| crystal | space group | functional | result |
|---|---|---|---|
| Sn$_{11}$Ni$_{60}$N$_{6}$(110) | Im-3m, cubic | an ML model of the study of adsorption in HSE06+D4 (starting from r2SCAN's structures) | adsorption energy ΔE_O calculated with HSE06+D4 -0.3 eV |
| silver pertechnetate(101) | I4$_{1}$/a, tetragonal | ML-DFT-r2SCAN | r²SCAN ΔE$_{ads}$(Cl) 1.0 eV |
| zinc silicon arsenide(110) | I-42d, tetragonal | ML-RPBE | ΔE_CO* (RPBE) -0.3 eV |
| CaTh$_{20}$Ta$_{6}$N$_{27}$(110) | Fm-3m, cubic | ML-RPBE | ΔE_H (RPBE) -0.9 eV |